Surrogate-model predictions

| crystal | space group | system | method | remark | result |
|---|---|---|---|---|---|
| monoclinic HfO2 | - | As substituting for O next to N replacing an O atom | estimated HSE06 | shallow levels aren't counted | (+2/+1) level measured from the valence band maximum 2.69 eV |
| 4H-SiC | P63mc | complex of Mg on the Si sublattice and the F_C substitutional defect at nearest-neighbour separation | ML-predicted HSE06 | shallow levels aren't counted | position of the 0/-1 level above the VBM 1.88 eV |